Surrogate-model predictions for known or invented materials (not simulated directly)

Calculations on the Si<sub>0.625</sub>Ge<sub>0.25</sub>Sn<sub>0.125</sub>–InGaAs (31.25% In) heterointerface on GaAs(001) with ML-HSE06 + SOC (remark: this method failed a lab check) yield an electron barrier from the first layer into the second of -0.11 eV.